Output of a DFT surrogate for materials that may not exist.

With ML-HSE06, we obtain for triclinic TeBr₃·7H₂O [P1̄, no. 2] a predicted Eg of 2.32 eV.
With ML-HSE06, we obtain for cubic Ta₂SO₇ [Pa3̄, no. 205] a predicted Eg of 3.65 eV.
With ML-LDA, we obtain for trigonal Lu₃C [P3̄m1, no. 164] a shear modulus G of 37.0 GPa.
With ML-r2SCAN+rVV10, we obtain for Cs4TlBr6 [P4/mnc] an average electron effective mass of 0.94 mₑ.
With ML-r2SCAN+rVV10 with HSE06 band edges, we obtain for fcc Au(111) on tetragonal BaTe₂(101) (remark: this method failed a lab check) a ΦBn of 0.90 eV.
With ML-r²SCAN, we obtain for Ho3CoO6 [Cmc21] a shear modulus G of 63 GPa.
With ML-r2SCAN+rVV10, we obtain for monolayer SnS on Ga(010) a Wad (unrelaxed) of 0.96 J m-2.
With ML-HSE06, we obtain for trigonal ordered TiRu₂Sn₀.₅Ge₀.₅ [P3̄, no. 147] a predicted Eg of 0.49 eV.
Calculations on rhombohedral U₃Nb₃Sb₆Te [R3̄m, no. 166] with ML-r2SCAN+rVV10 yield a shear modulus G of 51 GPa.
With ML-r2SCAN with HSE06 band edges, we obtain for RuSb on InGaP₂(110) (remark: this method failed a lab check) a ΦBn of 0.92 eV.
Calculations on amorphous bismuth aluminum zinc oxide (Al/(Bi+Al+Zn) = 0.2, Zn/(Bi+Al+Zn) = 0.17) with ML-r2SCAN with HSE06's shift (remark: a learned potential made the glass; this method failed a lab check) yield a predicted Tauc gap energy ET of 3.20 eV.
Calculations on amorphous boron magnesium scandium zirconium oxide (Mg/(B+Mg+Sc+Zr) = 0.29, Sc/(B+Mg+Sc+Zr) = 0.11, Zr/(B+Mg+Sc+Zr) = 0.09) with ML-r2SCAN+rVV10 (remark: a learned potential made the glass) yield a mass per unit volume of 2.98 g cm⁻³.
Calculations on cubic ZrIr₃(100) on hexagonal MgTe(112̄0) with ML-r2SCAN+rVV10 with HSE06 band edges (remark: this method failed a lab check) yield a ΦBn of 1.37 eV.
Calculations on the (111) surface plane of cubic Cu₃PbO [Pm3̄m, no. 221] with ML-r²SCAN yield a γ_surf of 0.63 J m-2.
Calculations on Ti₃AlC₂ on N-terminated diamond(100) with ML-r2SCAN with HSE06 band edges (remark: this method failed a lab check) yield a ΦBn of 3.57 eV.
With ML-r²SCAN, we obtain for Y6Sc2Si3GeO20 [Cmm2] a static dielectric constant κ of 14.3.
With ML-r2SCAN+rVV10 with HSE06 band edges, we obtain for P-3m1 Co2AlSi2(01-11) on 4H SiC(0001)A (remark: this method failed a lab check) a ΦBn of 1.61 eV.
With ML-r²SCAN, we obtain for C14H15BrO3 [P21] a static dielectric constant κ of 3.80.
With ML-r²SCAN, we obtain for orthorhombic Ca₃Ga₂PSi [Imm2, no. 44] a predicted Eg of 0.00 eV.
Calculations on a neutral Rb vacancy in Rb2Cu(H2N2O7)2·2H2O [P-1] (Rb-rich) with ML-r²SCAN yield a formation energy of 5.03 eV.
Calculations on AlAg64 [P-43m] with ML-r²SCAN yield a bulk modulus B0 of 102 GPa.
With ML-HSE06, we obtain for Mg3(PO4)2 [Cmce] a predicted Eg of 7.14 eV.
Calculations on amorphous gallium zinc germanium oxide (Zn/(Ga+Zn+Ge) = 0.38, Ge/(Ga+Zn+Ge) = 0.24) with ML-r2SCAN+rVV10 (remark: a learned potential made the glass) yield an E_form of -1.80 eV/atom.
With ML-r²SCAN, we obtain for amorphous tin lanthanum silicon oxide (La/(Sn+La+Si) = 0.35, Si/(Sn+La+Si) = 0.07) (remark: a learned potential made the glass) a static dielectric constant of 16.9.
With ML-r2SCAN+rVV10, we obtain for monolayer h-BN on Ir(111) a Wad (unrelaxed) of 0.44 J m-2.
Calculations on the Ti₃Ru–a-HfSiO₄ interface, with 7 interfacial O atoms per nm² with ML-r²SCAN (remark: a learned potential made the glass) yield a W_sep (unrelaxed) of 2.32 J m-2.
With ML-r²SCAN, we obtain for the (011̄8) surface plane of rhombohedral Ag₂VSbO₆ [R3̄, no. 148] an ionization energy of 6.22 eV.
Calculations on amorphous Ge78Bi17Al5 oxide with ML-r2SCAN+rVV10 (remark: a learned potential made the glass) yield a Young's modulus of 46.1 GPa.
With ML-HSE06+SOC, we obtain for Al₀.₇₅Ga₀.₂₅P₀.₂₅Sb₀.₇₅/In₀.₅Al₀.₅As₀.₆₈₇₅Sb₀.₃₁₂₅, (110) orientation, at the in-plane lattice constant of Al₀.₈₇₅Ga₀.₁₂₅Sb (remark: this method failed a lab check) a conduction band offset Ec(In₀.₅Al₀.₅As₀.₆₈₇₅Sb₀.₃₁₂₅) − Ec(Al₀.₇₅Ga₀.₂₅P₀.₂₅Sb₀.₇₅) of -0.55 eV.
Calculations on triclinic Rb₂Ca₃Ir₃PbCl₁₃ [P1̄, no. 2] with ML-r2SCAN+rVV10 yield an E_f of -1.75 eV/atom.
With ML-r2SCAN with HSE06's shift, we obtain for amorphous Ca62Y38 oxide (remark: a learned potential made the glass; this method failed a lab check) a predicted Tauc gap energy ET of 4.68 eV.
With ML-r2SCAN+rVV10 with HSE06 band edges, we obtain for orthorhombic Bi₂SiO₅(100) on a tetragonal Bi₂O₂Se(103) substrate, fit 2 a valence band offset Ev(Bi₂SiO₅) − Ev(Bi₂O₂Se) of -1.70 eV.